# Properties predicted by machine learning for real and hypothetical materials (not first-principles results)

With ML-PBEsol + SOC, we obtain for YNi2MoAu3 (P-42m) a phonon-limited resistivity at 300 K of 45 μΩ cm.
With ML-r2SCAN with hybrid band edges, we obtain for amorphous Al0.8Sn0.2O1.6 on 4H-SiC (remark: a learned potential made the glass; this method failed a lab check) an electron barrier of -0.4 eV.
With ML-DFT (r2SCAN), we obtain for Be2 C4 Mo2 Zr1 (#166) a formation energy of -0.3 eV per atom.
With ML-DFT (r2SCAN), we obtain for a (10-16)-oriented Ni2 Pb1 Sm1 surface (#194) a work function of 3.6 eV.
With ML-DFT (r2SCAN), we obtain for a-Zr0.56Y0.37Si0.07O1.275N0.36 (remark: a learned potential made the glass) a static dielectric constant of 22.
Calculations on a (100)-oriented Cd2 Te3 Zn1 surface (#44) (from the bulk band edges) with ML-DFT (r2SCAN) yield an ionization energy of 5.4 eV.
Calculations on a vacant C site (Va_{C}) in C3 In4 (#166) with ML-DD-RSH-CAM (remark: further charges may be stable) yield a transition level above valence band (+1/0) of 0.6 eV.
With ML-DFT (r2SCAN), we obtain for Co3Ni4Be5 (P4/mmm) a formation energy of -0.3 eV per atom.